Estimates for ideal, clean interfaces

Within ML-r2SCAN+rVV10, P63/mmc V2GaC(0001) on Cmcm TiSi2(010) is found to have an ideal work of separation (W_sep) of 4.96 J/m^2.
the W₂C(010)/CoGa(111) interface was studied in ML-r2SCAN+rVV10, where its ideal work of separation (W_sep) equals 5.31 J/m^2.
Within ML-r2SCAN+rVV10, the Sb(0001)/MgCu₂(111) interface is found to have an ideal work of separation (W_sep) of 1.32 J/m^2.
the TiB₂(10-11)/TiNiSn(110) interface was studied in ML-r2SCAN+rVV10 (remark: this method failed a lab check: work of separation), where its ideal work of separation (W_sep) equals 3.42 J/m^2.
the LaRu₂(100)/Ni₃Sn₄(001) interface was studied in ML-r2SCAN+rVV10, where its ideal work of separation (W_sep) equals 2.7 J/m^2.
Within ML-r2SCAN+rVV10, a CuAu(101)/C49-structured ZrSi₂(001) stack (remark: this method has passed no lab check, and failed one on pairs that react) is found to have a separation work of 2.59 J/m^2.
the Al(110)/Cu₃Al(001) interface was studied in ML-r2SCAN+rVV10, where its ideal work of separation (W_sep) equals 2.37 J/m^2.
Within ML-r2SCAN+rVV10, the YbIn(100)/BaF₂(111) interface (remark: this method failed a lab check: work of separation) is found to have an ideal work of separation (W_sep) of 0.76 J/m^2.
Within ML-r2SCAN+rVV10, the Cu₂SnTe₃(101)/hexagonal CdS(11-20) interface (remark: this method failed a lab check: work of separation) is found to have an ideal work of separation (W_sep) of 0.46 J/m^2.
Fm-3m Ca(110) on R-3 TiNb3O6(10-11) was studied in ML-r2SCAN+rVV10 (remark: this method failed a lab check: work of separation), where its ideal work of separation (W_sep) equals 1.9 J/m^2.
Fd-3m Si(110) on Fm-3m PbTe(100) was studied in ML-r2SCAN+rVV10, where its ideal work of separation (W_sep) equals 1.07 J/m^2.
Within ML-r2SCAN+rVV10, the KErTe₂(10-11)/VFeSb(110) interface is found to have an ideal work of separation (W_sep) of 0.87 J/m^2.